Properties predicted by machine learning (not first-principles results)

| Compound | Method | Remark | Schottky barrier Φn [eV] |
|---|---|---|---|
| SnP3/6H-SiC (000-1) interface | ML-r2SCAN with HSE06 band edges | this method failed a lab check | 0.61 |
| Mo/4H-SiC (0001) interface | ML-r2SCAN with HSE06 band edges | this method failed a lab check | 1.14 |